Machine-learning estimates, not calculations

crystal, theory, remark, work of separation [J m⁻²]
Er(10-10)/LiOH(001) interface, estimated r2SCAN+rVV10, this method failed a lab check: work of separation, 0.89
Au(100)/Pd₁₃Te₃(100) interface, estimated r2SCAN+rVV10, -, 2.53
cubic CuI(100)/Sr₂Nb₂O₇(010) interface, estimated r2SCAN+rVV10, -, 0.42
Re(0001)/δ-NbN(100) interface, estimated r2SCAN+rVV10, -, 3.35
NdS₂(010)/CsF(100) interface, estimated r2SCAN+rVV10, -, 0.56
HfMo₂(110)/GdNbO₄(010) interface, estimated r2SCAN+rVV10, this method failed a lab check: work of separation, 2.05
P63/mmc Ti2InN(0001) on Fm-3m GeTe(111), estimated r2SCAN+rVV10, this method failed a lab check: work of separation, 2.88
interface between Tl(0001) and CaZrO₃(001) (orthorhombic perovskite type), estimated r2SCAN+rVV10, this method failed a lab check: a work of adhesion's change between two substrates, 0.52
Fm-3m Rh(111) on I4/m Ti5Se4(110), estimated r2SCAN+rVV10, -, 2.58
Pm-3m NbIr3(100) on Fm-3m LaBi(100), estimated r2SCAN+rVV10, -, 2.67
Fm-3m Ca(110) on R-3m Bi2Te3(0001), estimated r2SCAN+rVV10, this method failed a lab check: work of separation, 2.32
ZrGe(001)/Si₂CN₄(100) interface, estimated r2SCAN+rVV10, this method failed a lab check: work of separation, 1.42
NiTe₂(0001)/MoN(11-20) interface, estimated r2SCAN+rVV10, -, 1.51
I4/m Zr5Te4(100) on P-43m Cu3TaS4(110), estimated r2SCAN+rVV10, this method failed a lab check: work of separation, 0.69
TiAl₃(001)/CuAlSe₂(110) interface, estimated r2SCAN+rVV10, this method failed a lab check: work of separation, 1.63
C2/m CoGe(100) on Cmce CoGe2(111), estimated r2SCAN+rVV10, -, 2.44